Formula	Symmetry	Theory	Remark	Result
Fe3PtAl3Si	R3	ML-r²SCAN+rVV10	-	estimated bandgap energy 0.0 eV
LuB2–Ge (110) interface	-	ML-r²SCAN with HSE06 band edges	this method failed a lab check	barrier height ΦBn 0.5 eV
YTaO4 (yttrium tantalate)	P21/c	ML-r²SCANh	-	estimated bandgap energy 4.8 eV
amorphous P68Hf20Mn12 oxide	-	ML-DFT (r2SCAN)	a learned potential made the glass	εs 7.4